Neural-network predictions for possibly hypothetical materials (not first-principles results).

1. largely disordered AlMg on amorphous ZrO2 with 7 O/nm² between them: ML-DFT-r2SCAN (remark: a learned potential made the glass; this method failed a lab check) WF_eff 3.40 eV
2. LiScSb2S5 (space group Cmc2_1): ML-r2SCAN+rVV10 effective mass of electrons 0.54 m_e